# Output of a DFT surrogate for real and hypothetical materials

crystal  space group  system  functional  remark  result
SrCu₂Ga(0001)  R3̄m  -  ML-r2SCAN  -  work function 2.33 eV
ZnWF₆  R3̄  -  ML-r²SCAN+U  -  electron effective mass 23.1 m_e
Ca₆N₃IBr₂(0001)  P3̄m1  -  ML-r2SCAN  -  ionization potential 5.69 eV
La₂IrAu  P2₁/m  -  ML-r2SCAN  -  predicted band gap 0.00 eV
MgCo₄P₁₂  Pmm2  -  ML-r2SCAN  -  formation energy -0.40 eV/atom
BeZn₃S₄  P4̄3m  interstitial S (Sᵢ) diffusion, path: the easiest  ML-r²SCAN+rVV10 on a learned potential's paths  -  migration barrier 0.42 eV
calcium(111) on top of ruthenium monosilicide (100)  -  -  ML-r²SCAN+rVV10 with HSE06 band edges  this method failed a lab check  electron barrier 0.46 eV
Ba₂SbS₃  Immm  -  ML-HSE06  -  predicted band gap 0.00 eV
rhenium/silicon(110) Schottky junction, with interfacial Te  -  -  ML-r²SCAN with HSE06 band edges  this method failed a lab check  electron barrier 0.26 eV
CdGeAsP  Cc  -  ML-r2SCAN  -  bulk modulus 67 GPa
In₀.₁₂₅Ga₀.₈₇₅As/MgS₀.₈₇₅Se₀.₁₂₅ heterostructure, coherently strained to (001)-oriented GaAs  -  -  ML-HSE06 + SOC  this method failed a lab check  electron barrier from the first layer into the second 0.67 eV
Pt₃Si₂  P3̄m1  -  ML-r2SCAN  -  plasma frequency 6.08 eV